Compound & Symmetry & System & Method & Remark & Result \\
\hline
Ag3I2Br & Cmc21 & (001) surface & ML-r2SCAN+rVV10 & - & E_surf 0.18 J/m2 \\
non-crystalline 71.8TiO2·14.7Nb2O5·10.9Bi2O3·2.6Al2O3 & - & - & ML-r2SCAN+rVV10 & a learned potential made the glass & modulus of elasticity 96 GPa \\
(103) Sr2SnC3 surface & Pmmm & - & ML-r²SCAN & - & electron work function 2.78 eV \\
non-crystalline Si68N17H15 (2.172 g/cc) & - & - & ML-r²SCAN & a learned potential made the glass & dielectric constant κ (static) 12.6 \\